Machine-learning estimates, not calculations

formula & symmetry & case & method & result \\
\hline
monoclinic hafnium(IV) oxide & P2_1/c, #14 & I–Lu complex (I_O–Lu_Hf) & estimated HSE06 hybrid DFT & binding energy Eb ((I_O–Lu_Hf)⁴⁺ formed from I_O⁵⁺ + Lu_Hf¹⁻, positive if bound) 1.6 eV \\
monoclinic gallium sesquioxide & - & Se–H complex (Se_O–H_i) & surrogate HSE06 hybrid DFT & binding energy Eb (Fermi level at the host's own trapped hole's level, positive if bound) -0.98 eV \\
A-lanthanum sesquioxide & - & complex formed by a Be atom occupying a La lattice site and vanadium in an interstitial position & surrogate HSE06 hybrid DFT & binding energy Eb ((Be_La–vanadium_i)¹⁺ formed from Be_La¹⁻ + vanadium_i²⁺, positive if bound) 1.56 eV \\
wurtzite gallium mononitride & - & Cu–Cu complex (Cu_i–Cu_i) & ML-predicted HSE06 hybrid DFT & binding energy Eb ((Cu_i–Cu_i)⁰ formed from Cu_i¹⁻ + Cu_i¹⁺, positive if bound) 1.33 eV \\
bixbyite In2O3 & Ia-3 & Hf on In's site next to interstitial Cu & surrogate HSE06 hybrid DFT & binding energy Eb ((Hf_In–Cu_i)²⁺ formed from Hf_In¹⁺ + Cu_i¹⁺, positive if bound) -0.25 eV \\
m-zirconium(IV) oxide & - & Ba–Ta complex (Ba_Zr–Ta_Zr) & surrogate HSE06 hybrid DFT & binding energy Eb ((Ba_Zr–Ta_Zr)¹⁻ formed from Ba_Zr²⁻ + Ta_Zr¹⁺, positive if bound) 0.54 eV \\
4H-carborundum & P6_3mc, #186 & N–O complex (N_C–O_Si) & surrogate HSE06 hybrid DFT & binding energy Eb ((N_C–O_Si)²⁺ formed from N_C¹⁺ + O_Si¹⁺, positive if bound) 0.45 eV \\
rhombohedral lanthanum aluminium oxide & R-3c, #167 & Ba–N complex (Ba_Al–N_i) & estimated HSE06 hybrid DFT & binding energy Eb (Fermi level at the valence band maximum, positive if bound) 0.08 eV \\